| Crystal | Symmetry | Functional | Maximum longitudinal piezoelectric voltage coefficient g33* [mV m/N] |
|---|---|---|---|
| SrHgGeS4 | #40 | ML-r2SCAN+rVV10 and r2SCAN | 42 |